Approximate values from a learned model (not first-principles results):

Compound & Symmetry & Case & Theory & C_V [MJ/(m³ K)] \\
\hline
Ba3F2Ga2O5 & No. 139 & T/K = 300 & ML-DFT (r2SCAN) & 2.46 \\
Ce3GaMnS7 & No. 173 & T/K = 300 & ML-DFT (r2SCAN) & 1.68 \\
AgHgP2S6 & No. 2 & T/K = 300 & ML-r2SCAN+rVV10 & 1.59 \\
Ge2MnO6Sr & No. 15 & T/K = 300 & ML-r2SCAN+U & 2.44 \\
sodium hydrogen selenate & No. 14 & T/K = 300 & ML-DFT (r2SCAN) & 2.17 \\
In2MgSe2Te2 & No. 5 & T/K = 300 & ML-r2SCAN+rVV10 & 1.26 \\
Sr2Be3CdSe4S2 & Pnma & at 300 K & ML-DFT (r2SCAN) & 1.69 \\
CsPaOSe2 & P-1 & at 300 K & ML-r2SCAN+rVV10 & 1.23 \\